These calculated values have been blurred a little, so none is exact

4H-SiC (P63mc), first-neighbour pair formed by Sc on the Si sublattice and Ga at a site normally held by Si | approximate HSE06 | ε(-1/-2) above the valence band maximum: 0.94 eV
monoclinic HfO2, nearest-neighbour configuration of one Ta atom in place of a host Hf atom and interstitial N | approximate HSE06 (remark: Ta_Hf–N_i can rearrange into a lower defect) | transition level above valence band (-3/-4): 5.36 eV
Si-I, Al at a site normally held by Si and a single Ni interstitial on neighbouring sites | approximate HSE06 (remark: at or just beyond a band edge in HSE06) | position of the +1/0 level above the VBM: 0.02 eV
monoclinic ZrO2, Mg on Zr's site | approximate HSE06 (remark: the host may rearrange around Mg_Zr(+1)) | energy of the +1/0 transition above the valence band top: 1.35 eV